Estimates for ideal, clean interfaces

1. cubic MgAu(111) deposited on hexagonal SrAgP(0001): ML-estimated r2SCAN+rVV10 (remark: this method failed a lab check: work of separation) work of separation 1.98 J m-2
2. trigonal dititanium oxide (01-11) deposited on orthorhombic niobium monoboride (010): ML-estimated r2SCAN+rVV10 work of separation 3.42 J m-2
3. face-centered cubic gold(110) deposited on rhombohedral RbLaSe2(10-14): ML-estimated r2SCAN+rVV10 (remark: this method failed a lab check: work of separation) work of separation 0.93 J m-2
4. orthorhombic indium(I) iodide (001) deposited on orthorhombic distrontium silicide (010): ML-estimated r2SCAN+rVV10 work of separation 1.23 J m-2